Pd3Co in I4/mmm / ML-r2SCAN / interband ε_2 at 1.25 eV 42.7
Ba4Zr3TiS12 in R3m / ML-r2SCAN / dimensionless Fröhlich hole–phonon coupling constant 1.98